Values estimated by a neural network for materials that may not exist:

rhombohedral CrTiV2O6 (R3) by ML-HSE06 hybrid DFT => high-frequency dielectric constant 7.30
monoclinic Sr7LaGa8Sn2Bi14 (Cm) by ML-HSE06 hybrid DFT => predicted electronic band gap 0.00 eV
Rb18Ge5O4 (P1) by ML-r2SCAN meta-GGA => predicted electronic band gap 0.00 eV
orthorhombic NH4Cu(HSeO3)2Cl (P212121) by ML-r2SCAN+U => bulk modulus B 30.3 GPa